Estimated by a model fitted to DFT

zirconium monosilicide (010) [Cmcm]/aluminum(111) [Fm-3m] interface; estimated r²SCAN+rVV10; separation work 2.14 J/m2
ZrIr₃(100) [Pm-3m]/TaMoN(001) [P4/nmm] interface; estimated r²SCAN+rVV10; separation work 3.18 J/m2
ErMg(100) [Pm-3m]/GST124(0001) [R-3m] interface; estimated r²SCAN+rVV10 (remark: this method failed a lab check: work of separation); separation work 2.49 J/m2
titanium diselenide (0001) [P-3m1]/Ag₂BaGeS₄(110) [I-42m] interface; estimated r²SCAN+rVV10 (remark: this method failed a lab check: work of separation); separation work 0.45 J/m2
ZrMo₂(100) [Fd-3m]/ThRh₃(100) [Pm-3m] interface; estimated r²SCAN+rVV10; separation work 5.6 J/m2
technetium(0001) [P6₃/mmc]/barium zirconate (100) [Pm-3m] interface; estimated r²SCAN+rVV10 (remark: this method failed a lab check: work of separation); separation work 1.47 J/m2
PdHg(101) [P4/mmm]/BaPd(010) [Cmcm] interface; estimated r²SCAN+rVV10; separation work 1.49 J/m2
Fm-3m LaH2(110) on Fm-3m Mg2Sn(110); estimated r²SCAN+rVV10 (remark: this method failed a lab check: work of separation); separation work 1.22 J/m2
platinum silicide (101) [Pnma]/Ni₃Sn₄(100) [C2/m] interface; estimated r²SCAN+rVV10; separation work 2.98 J/m2
P6/mmm YCu5(10-10) on Pm-3m VRh3(110); estimated r²SCAN+rVV10; separation work 3.94 J/m2
indium oxyfluoride (011) [Fddd]/bismuth phosphate (10-10) [P3₁21] interface; estimated r²SCAN+rVV10; separation work 1.1 J/m2
Nb(110) on ScN(001) (rock salt structure); estimated r²SCAN+rVV10 (remark: this method failed its lab check); ideal work of separation (W_sep) 2.14 J/m2
niobium phosphide (103) [I4₁md]/TmIn₃(100) [Pm-3m] interface; estimated r²SCAN+rVV10; separation work 2.15 J/m2
P-6m2 NbN(10-10) on Pm-3m ScPd3(100); estimated r²SCAN+rVV10; separation work 3.13 J/m2
MgAu(110) [Pm-3m]/iron monosilicide (100) [P2₁3] interface; estimated r²SCAN+rVV10 (remark: this method failed a lab check: work of separation); separation work 2.46 J/m2
film of Pt₃Sn(111) on dinickel silicide (101); estimated r²SCAN+rVV10 (remark: this method has passed no lab check, and failed one on pairs that react); ideal work of separation (W_sep) 3.36 J/m2
CuAu(001) [P4/mmm]/SmRh(111) [Pm-3m] interface; estimated r²SCAN+rVV10; separation work 3.35 J/m2
platinum monogermanide (011) [Pnma]/zirconium dihydride (101) [I4/mmm] interface; estimated r²SCAN+rVV10; separation work 2.2 J/m2
PtCoO₂(01-12) [R-3m]/titanium disulfide (0001) [P-3m1] interface; estimated r²SCAN+rVV10 (remark: this method failed a lab check: work of separation); separation work 0.77 J/m2
NiAl(110) on Pt-ended PtCoO2(0001) (delafossite structure); estimated r²SCAN+rVV10 (remark: this method has passed no lab check, and failed one on pairs that react); ideal work of separation (W_sep) 5.41 J/m2
thulium(0001) [P6₃/mmc]/diplatinum silicide (112) [I4/mmm] interface; estimated r²SCAN+rVV10; separation work 4.38 J/m2
cobalt(110) [Fm-3m]/YRh₂(100) [Fd-3m] interface; estimated r²SCAN+rVV10; separation work 3.17 J/m2
Hf₂Te(001) [C2/m]/neodymium(0001) [P6₃/mmc] interface; estimated r²SCAN+rVV10; separation work 1.67 J/m2
Hf₃Al₃C₅(0001) [P6₃/mmc]/LaCd(111) [Pm-3m] interface; estimated r²SCAN+rVV10; separation work 2.39 J/m2
tantalum nitride (100) [Fm-3m]/cadmium selenide (110) [F-43m] interface; estimated r²SCAN+rVV10 (remark: this method failed a lab check: work of separation); separation work 1 J/m2
nickel monoboride (111) [Cmcm]/copper diselenide (001) [Pnnm] interface; estimated r²SCAN+rVV10; separation work 1.54 J/m2
Pm-3m Mg3NF3(100) on Fm-3m KH(100); estimated r²SCAN+rVV10; separation work 1.22 J/m2
indium monotelluride (111) [Fm-3m]/molybdenum diboride (10-14) [R-3m] interface; estimated r²SCAN+rVV10; separation work 1.44 J/m2
FeNi₃(111) [Pm-3m]/Pt₂B(0001) [P6₃/mmc] interface; estimated r²SCAN+rVV10; separation work 4.07 J/m2
strontium sulfide (100) [Fm-3m]/potassium arsenide (0001) [P6₃/mmc] interface; estimated r²SCAN+rVV10; separation work 0.29 J/m2
film of rhodium(001) on N-ended ditantalum nitride (−12−11); estimated r²SCAN+rVV10 (remark: this method has passed no lab check, and failed one on pairs that react); ideal work of separation (W_sep) 4.87 J/m2
Cu₃Sn(021) [Pmmn]/KPrO₂(0001) [R-3m] interface; estimated r²SCAN+rVV10 (remark: this method failed a lab check: work of separation); separation work 0.5 J/m2